These calculated values have been blurred a little, so none is exact

We ran approximate HSE06 on Cr in interstitial configuration in charge state 0 in C [Fd-3m] (diamond-cubic) (remark: At the highest saddle the closed shell isn't the lowest electronic state) and found that its migration energy (in all three dimensions) is 3.09 eV.
When H_i carrying total charge +1 in zinc-blende AlAs is calculated with approximate HSE06, the migration enthalpy (in all three dimensions) is 0.34 eV.